Output of a DFT surrogate for possibly hypothetical materials (not calculations):

With ML-r2SCAN, we obtain for Rh2IrAl (I4/mmm) a position of the reflectivity dip of 624 nm. Calculations on Sr4Mg2Zn3Se6S3 (Cmc21) with ML-r2SCAN+rVV10 and r2SCAN yield a piezoelectric voltage constant g33 maximized over crystal orientation of 50 mV m/N. With ML-r2SCAN+rVV10, we obtain for C12H14Cl2I4N2Pb (P21/c) a stiffness coefficient c66 of 5 GPa. Calculations on orthorhombic MgMn₃Si₄ (Pmmm, orthorhombic) with ML-r2SCAN yield a maximum sphere-projected spin moment of 2.1 μ_B.